crystal, functional, remark, result
amorphous As16Ge21Se42Te21, ML-r2SCAN+D3, a learned potential made the glass, estimated E_g (without band tails) 1.4 eV
GaSe monolayer/Nb(110), ML-r2SCAN+rVV10, -, unrelaxed work of separation W_sep 3.7 J/m2